orthorhombic MnSnF4 (manganese tin fluoride) in Cmc21, #36 was studied in ML-r2SCAN+U, where its shear modulus equals 16.6 GPa.
tetragonal Sr2SiB2O7 in P-421m, #113 was studied in ML-r2SCAN, where its shear modulus equals 85 GPa.
monoclinic AgSc3S4 (silver scandium sulfide) in P21, #4 was studied in ML-r2SCAN, where its shear modulus equals 38.6 GPa.
monoclinic Li5Al10Sb3V2N20 in P21, #4 was studied in ML-r2SCAN, where its shear modulus equals 86 GPa.
Within ML-r2SCAN+rVV10, Ti2LaAs in R-3m is found to have a shear modulus of 36.0 GPa.
Na2Sr3CaAl7Si2 in I-4m2 was studied in ML-r2SCAN+rVV10, where its shear modulus equals 30.5 GPa.
tetragonal Al12Ga2CuTe3Se6 in P-4, #81 was studied in ML-r2SCAN, where its shear modulus equals 21.7 GPa.
Sr18Co14P2S35O8 in P-1 was studied in ML-r2SCAN, where its shear modulus equals 28.7 GPa.